Predictions of a model fitted to DFT for known or invented materials (not calculations)

ML-r2SCAN+rVV10 with HSE06 band edges predicts that an Al (110) contact to monolayer PdSe2 (remark: this method failed a lab check) has a Schottky barrier to the conduction band of 0.87 eV.

ML-r2SCAN+rVV10 with HSE06 band edges predicts that a TiC (100) contact to monolayer MoSi2N4 (remark: this method failed a lab check) has a Schottky barrier to the conduction band of 0.77 eV.

ML-r2SCAN+rVV10 with HSE06 band edges predicts that a TiTe2 contact to monolayer Bi2Se3 (remark: this method failed a lab check) has a Schottky barrier to the conduction band of -0.37 eV.

ML-r2SCAN+rVV10 with HSE06 band edges gives monolayer PtTe2 on Ru(10-10) (remark: this method failed a lab check) a Schottky barrier to the conduction band of 1.10 eV.

ML-r2SCAN+rVV10 with HSE06 band edges gives a Ru (10-11) contact to monolayer GaSe (remark: this method failed a lab check) a Schottky barrier to the conduction band of 0.96 eV.

ML-r2SCAN+rVV10 with HSE06 band edges gives a TaN (100) contact to monolayer Bi2Se3 (remark: this method failed a lab check) a Schottky barrier to the conduction band of -0.76 eV.

ML-r2SCAN+rVV10 with HSE06 band edges gives an As (0001) contact to monolayer BiOI (remark: this method failed a lab check) a Schottky barrier to the conduction band of -0.18 eV.

ML-r2SCAN+rVV10 with HSE06 band edges predicts that monolayer ZrSe2 on Ir(100) (remark: this method failed a lab check) has a Schottky barrier to the conduction band of 0.50 eV.

ML-r2SCAN+rVV10 with HSE06 band edges predicts that a 1T-TaSe2 contact to monolayer MoTe2 (remark: this method failed a lab check) has a Schottky barrier to the conduction band of 1.08 eV.

ML-r2SCAN+rVV10 with HSE06 band edges predicts that a CoSi2 (110) contact to monolayer GaS (remark: this method failed a lab check) has a Schottky barrier to the conduction band of 0.76 eV.

ML-r2SCAN+rVV10 with HSE06 band edges gives a Bi (01-12) contact to monolayer MoSe2 (remark: this method failed a lab check) a Schottky barrier to the conduction band of 0.55 eV.

ML-r2SCAN+rVV10 with HSE06 band edges predicts that a Cu (111) contact to monolayer PdS2 (remark: this method failed a lab check) has a Schottky barrier to the conduction band of 0.58 eV.